Estimated by a model fitted to DFT

estimated DFT-HSE06 gives a defect pair of Be in an interstitial position and Mg incorporated on the Y sublattice (Be_i–Mg_Y) in C-type Y2O3 (remark: shallow levels aren't counted) a (+1/+2) level relative to the valence band maximum of 0.28 eV.
ML-DFT-HSE06 predicts that a defect pair of Zr incorporated on the Si sublattice and Li incorporated on the Si sublattice (ZrSi–LiSi) in β-Si3N4 (remark: shallow levels aren't counted) has a (−3/−2) level relative to the valence band maximum of 2.52 eV.
ML-estimated DFT-HSE06 predicts that interstitial P diffusion in bulk 2H-WS2 in P6_3/mmc (3+ charge state) has a migration barrier of 1.38 eV.
ML-estimated DFT-HSE06 predicts that Si on C's site next to interstitial Mn in C in Fd-3m has a complex binding energy for EF at midgap (energy released on pairing) of 0.47 eV.
ML-DFT-HSE06 predicts that I on O's site next to a vacancy of Mg in MgO in Fm-3m has a complex binding energy for EF at the CBM (energy released on pairing) of 2.12 eV.
estimated DFT-HSE06 predicts that B on W's site next to interstitial H in 2H-WSe2 in P63/mmc (remark: shallow levels aren't counted) has a (−2/−1) level relative to the valence band maximum of 0.57 eV.
ML-predicted DFT-HSE06 predicts that a defect pair of Zr incorporated on the Ce sublattice and La incorporated on the Ce sublattice (ZrCe–LaCe) in ceria (CeO2) in Fm-3m (remark: shallow levels aren't counted) has a (0/+1) level relative to the valence band maximum of 0.76 eV.
surrogate DFT-HSE06 gives a defect pair of Cu in an interstitial position and La incorporated on the Zr sublattice (Cu_i–La_Zr) in monoclinic ZrO2 in P2_1/c a complex binding energy for (La_Zr-Cu_i)^{+1} from La_Zr^{-1} + Cu_i^{+2} (energy released on pairing) of 0.57 eV.
estimated DFT-HSE06 gives W migration by the vacancy mechanism in AlAs in F-43m (zinc-blende, on Al's site, paired with a vacancy of Al, charge 0) a migration barrier of 2.22 eV.
ML-DFT-HSE06 predicts that a defect pair of N in an interstitial position and S incorporated on the As sublattice (N_i–S_As) in CuAu-I ordered InGaAs2 (alloy in an ordered configuration) has a complex binding energy for neutral pair from neutral constituents (energy released on pairing) of 0.93 eV.
ML-DFT-HSE06 predicts that a defect pair of Co in an interstitial position and Pd at a substitutional site (Co_i–Pd_Ge) in diamond-cubic Ge (remark: shallow levels aren't counted) has a (0/+1) level relative to the valence band maximum of 0.14 eV.
ML-predicted DFT-HSE06 gives interstitial N next to interstitial N in monoclinic HfO2 in P21/c a complex binding energy for Fermi level at the host's own trapped hole's level (energy released on pairing) of -1.76 eV.
estimated DFT-r2SCAN predicts that interstitial Fe diffusion in rutile TiO2 in P4_2/mnm (neutral charge state) has a migration barrier of 0.69 eV.
ML-predicted DFT-r2SCAN predicts that diffusion of P-site Si via P vacancies in zinc blende GaP in F-43m (2- charge state) has a migration barrier of 2.9 eV.
ML-estimated DFT-r2SCAN gives diffusion of La-site K via La vacancies in hexagonal La2O3 in P-3m1 (5- charge state) a migration barrier of 1.88 eV.
ML-predicted DFT-HSE06 gives interstitial Fe diffusion in ordered crystalline InGaZnO4 in P2/m (neutral charge state) a migration barrier of 0.48 eV.
estimated DFT-r2SCAN predicts that interstitial Ba diffusion in bulk 2H-MoS2 in P6_3/mmc (2+ charge state) has a migration barrier of 1.46 eV.
ML-predicted DFT-HSE06 predicts that a defect pair of Sb incorporated on the Hf sublattice and F incorporated on the O sublattice (SbHf–FO) in monoclinic hafnium zirconium oxide (HfZrO4) in Pc (alloy in an ordered configuration) (remark: shallow levels aren't counted) has a (−2/0) level relative to the valence band maximum of 5.08 eV.
surrogate DFT-HSE06 gives Ga on Si's site next to Sr on Si's site in 4H-SiC in P63mc a complex binding energy for (Ga_Si-Sr_Si)^{-2} from Ga_Si^{-1} + Sr_Si^{-1} (energy released on pairing) of -0.18 eV.
ML-predicted DFT-HSE06 predicts that a defect pair of an O self-interstitial and Ni in an interstitial position (O_i–Ni_i) in β-Ga2O3 in C2/m has a complex binding energy for (Ni_i-O_i)^{+2} from Ni_i^{+2} + O_i^{0} (energy released on pairing) of 0.3 eV.
ML-DFT-HSE06 gives Ag on Al's site next to interstitial H in θ-Al2O3 in C2/m (remark: shallow levels aren't counted) a (−3/−1) level relative to the valence band maximum of 5.6 eV.
ML-DFT-r2SCAN gives diffusion of Si-site Cd via Si vacancies in C54 TiSi2 in Fddd a migration barrier of 1.31 eV.
ML-estimated DFT-HSE06 predicts that a defect pair of Mn in an interstitial position and Hf incorporated on the Ga sublattice (Mn_i–Hf_Ga) in zinc blende GaAs in F-43m (remark: shallow levels aren't counted) has a (+1/+2) level relative to the valence band maximum of 0.57 eV.
ML-estimated DFT-r2SCAN predicts that Lu migration by the vacancy mechanism in Ta in Im-3m (bcc, on Ta's site, paired with a vacancy of Ta) has a migration barrier of 1.01 eV.
estimated DFT-HSE06 gives O on N's site next to interstitial Li in wurtzite GaN in P63mc (remark: shallow levels aren't counted) a (0/+2) level's depth below the conduction band minimum of 0.11 eV.
estimated DFT-HSE06 predicts that a defect pair of Ge incorporated on the Zr sublattice and B incorporated on the Zr sublattice (GeZr–BZr) in tetragonal ZrSiO4 in I4_1/amd has a complex binding energy for neutral pair from neutral constituents (energy released on pairing) of 0.41 eV.
ML-estimated DFT-r2SCAN predicts that vanadium migration by the interstitial mechanism in SiO2 in P3221 (α-quartz, charge +3) has a migration barrier of 0.6 eV.
ML-estimated DFT-HSE06 gives a defect pair of Fe in an interstitial position and Ga incorporated on the O sublattice (Fe_i–Ga_O) in hafnon (HfSiO4) (remark: shallow levels aren't counted) a (−2/−1) level relative to the valence band maximum of 5.51 eV.
ML-DFT-HSE06 gives a defect pair of H in an interstitial position and Cu incorporated on the In sublattice (H_i–Cu_In) in bixbyite In2O3 in Ia-3 a complex binding energy for (Cu_In-H_i)^{+1} from Cu_In^{0} + H_i^{+1} (energy released on pairing) of 0.52 eV.
ML-predicted DFT-HSE06 gives Be on Cd's site next to interstitial C in zinc-blende CdTe in F-43m a complex binding energy for EF at midgap (energy released on pairing) of 0.5 eV.
surrogate DFT-HSE06 predicts that Au on Si's site next to Pt on Si's site in diamond cubic Si in Fd-3m (remark: shallow levels aren't counted) has a (−1/0) level relative to the valence band maximum of 0.57 eV.
estimated DFT-HSE06 predicts that interstitial Si diffusion in rutile SnO2 in P4_2/mnm (neutral charge state) has a migration barrier of 1.02 eV.